Machine-learning estimates for real and hypothetical materials (not calculations)

Calculations on the 3C-SiC(110)/ZrCu5 interface with ML-r2SCAN with HSE06 band edges (remark: this method failed a lab check) yield an n-SBH of 0.56 eV.
Calculations on HfW2 on Si(111) with ML-r2SCAN with HSE06 band edges (remark: this method failed a lab check) yield an n-SBH of 0.34 eV.
Calculations on MgPd3Sn (Cmcm, orthorhombic) with ML-r2SCAN yield a formation energy per atom of -0.61 eV per atom.
With ML-r2SCAN, we obtain for TaNb14Rh (Cmmm, orthorhombic) a plasma energy of 5.91 eV.
Calculations on CsCaH2F (P4/mmm, tetragonal) with ML-HSE06 yield an estimated band gap Eg of 4.08 eV.
Calculations on I41/amd Mo2N(101) on Cmc21 K2Se3(100), fit 2 with ML-r2SCAN+rVV10 (remark: this method failed a lab check) yield a work per unit area to separate the interface into two free surfaces of 2.85 J/m².
With ML-DD-RSH-CAM, we obtain for a Co dopant on a Zr site in hafnium zirconate (HfZrO4) (Cmmm, orthorhombic) (remark: further charges may be stable) an ε(−/0) − Ev of 1.61 eV.
With ML-HSE06, we obtain for Ga2TeF4 (P21) an estimated band gap Eg of 2.38 eV.
With ML-r2SCAN, we obtain for PdF2 (P41212) a valence-band hole effective mass of 3.4 m0.
With ML-RPBE, we obtain for a (111)-oriented FeRh4Zn2Ge surface (P4/mmm, tetragonal) a N adsorption energy (RPBE) of 0.33 eV.
With ML-r2SCAN, we obtain for Cs2Te (P42/mnm) a total (electronic + ionic) dielectric constant of 7.2.
With ML-HSE06 with spin-orbit coupling where it matters, we obtain for Cd9P3ICl2F6 (P21) (carriers: both) a CBM effective mass of 0.28 m0.